Properties predicted by machine learning (not first-principles results):

- Cs2LiAlAs2 in No. 64, neutral vacancy on the aluminum sublattice (VAl), Al-rich: ML-r2SCAN+rVV10 E_form 3.54 eV
- BaPt3Al5 in No. 63, neutral vacancy on the aluminum sublattice (VAl), Al-rich: ML-r2SCAN E_form 2.10 eV
- Zr2PbS in No. 194, neutral vacancy on the sulfur sublattice (VS), S-rich: ML-r2SCAN E_form 4.40 eV
- Ca2Mn2Al5Fe2Ru in No. 218, neutral vacancy on the calcium sublattice (VCa), Ca-rich: ML-r2SCAN E_form 2.13 eV